At the ML-r2SCAN+rVV10 level, LaMg2 (111) on MnO2 (110) (remark: this method failed a lab check) shows a work of separation (WoS) of 4.93 J/m².
According to ML-r2SCAN+rVV10, F-43m InP(110) on F-43m GaN(100) (remark: this method failed a lab check) has a work of separation (WoS) of 2.50 J/m².
At the ML-r2SCAN+rVV10 level, InGaO3 (11-20) on Ge (110), lattice match 4 (remark: this method failed a lab check) shows a work of separation (WoS) of 1.46 J/m².
According to ML-r2SCAN+rVV10, Ge4As2Te7 (0001) on CuGaSe2 (110) (remark: this method failed a lab check) has a work of separation (WoS) of 0.28 J/m².